ML-HSE06 + spin-orbit coupling predicts that In0.5Ga0.5As/GaAs on GaAs(001) (remark: this method failed a lab check) has a valence-band edge of In0.5Ga0.5As above that of GaAs of 0.2 eV.
ML-r²SCAN gives a-YSiLaOxNy (Y:Si:La = 45:41:14, O:N = 81:19) (remark: a learned potential made the glass) a formation energy per atom of -3.1 eV per atom.
ML-RPBE gives a (011)-oriented surface of Ba3O6S in Cmc21 a RPBE adsorption energy of H of -0.3 eV.
ML-r²SCAN predicts that Ag4CaSrS4 in P42/mcm has an effective mass of a hole (m*_h) of 0.8 m0.
ML-r²SCAN predicts that Ga2TcB2MoSe9 in P21 (temperature: 300) has an isotope-pure κ_ph at T = 300 K, averaged over directions (BTE, r2SCAN) of 7 W/(m·K).
ML-r²SCAN predicts that Rh2NdSi2 in P4/nmm has an electrical resistivity at 300 K of 46 micro-ohm cm.
ML-r2SCAN and r2SCAN+rVV10 gives TbCsS2 in R-3m a total (electronic + ionic) dielectric constant of 12.
ML-r²SCAN gives Al5Au3Y2 in Cmc21 an electrical resistivity at 300 K of 30 micro-ohm cm.
ML-r2SCAN, quasi-harmonic to first order predicts that FeW3B8 in P6/mmm has a r2SCAN-calculated average linear thermal expansivity at T = 300 K of 6 ppm/K.
ML-r2SCAN with HSE06's shift predicts that a-Sn0.66Zn0.22Hf0.12O1.78 (remark: a learned potential made the glass; this method failed a lab check) has a predicted optical band gap (Tauc) of 2.6 eV.
ML-r²SCAN predicts that a (001)-oriented surface of Pt20In3Al2Sr5 in Immm has an E_vac − E_F of 3.8 eV.
ML-HSE predicts that Gd2Zn2O5 in Pna21 has a predicted band-gap energy of 3.8 eV.
ML-r2SCAN+rVV10 gives a (1-10)-oriented surface of Cu6NaKSe4 in P-1 an IP of 4.0 eV.
ML-r2SCAN+rVV10 gives amorphous Al65Hf20K15 oxide (remark: a learned potential made the glass) a Young's modulus of 110 GPa.
ML-r²SCAN predicts that a-SiO2 with a crystalline Ta3HfN4 overlayer (remark: a learned potential made the glass; this method failed a lab check) has an effective work function of the metal on the dielectric of 4.7 eV.
ML-r2SCAN+rVV10 gives a-Si0.59B0.41 (density 2.401 g/cm³) (remark: a learned potential made the glass) a formation energy per atom of 0.3 eV per atom.